Estimates, from a fitted model

For each compound: ML-estimated Debye temperature [kelvin]; ML-estimated highest zone-centre phonon frequency [cm⁻¹]; ML-estimated average volume per atom [Å³]; ML-estimated linear thermal expansion coefficient [×10⁻⁶ K⁻¹]
WO2.74F0.26 = 363 1100 13.05 7.5
ZnFe2I6 = 127 230 34.6 21
Sn2As2PdSe7 = 181 270 25.0 14
Ca0.7Sr0.3Pd3P = 235 340 17.02 14
Lu4Cu3 = 192 180 21.6 15
ZrSbRu = 277 240 19.63 9
Zr2Ni0.49Fe0.51 = 235 220 18.75 12
BeGeAs2 = 410 560 19.59 6.2
RbSb9P4 = 187 330 29.7 18
LaAl2Sn2 = 257 290 26.0 13
YbI = 142 100 36.0 28
BiPt2 = 183 170 18.58 11
Co1.2Ru0.05Ge = 412 330 12.73 13
Imma Ca2NiGaO5 = 449 730 11.94 11
Cmc21 Sr2InBiSe5 = 199 220 28.3 14
Ta0.7V0.3SnS2 = 241 400 20.6 11
Zr0.11Nb0.89 = 249 220 18.58 8
LuTiHf = 220 190 22.9 8
Ho3Hg = 177 130 27.5 13
DyPd2Si2 = 328 430 16.73 12
Fd-3m Cr0.1V1.9Al20.2 = 439 380 16.55 16
Eu2SnO = 218 280 24.8 19
La6Al2Ga2S15 = 293 450 23.2 12
Ca3.4Sr0.6Bi3 = 178 190 33.0 18
Tl0.08Ga0.92N = 568 720 11.91 4.2
Mg7Pt2P = 315 350 18.93 16
GaCoCrCdNi = 315 300 13.82 13
AlPd2Ta = 207 260 15.15 12
P4/nmm PrNi0.79Bi1.28P0.7 = 216 310 23.2 14
Ce2TiSi4Mo4O3 = 420 570 15.16 10
Sn4Ni = 232 180 22.3 17
I4/mmm KOs2As2 = 208 310 20.8 19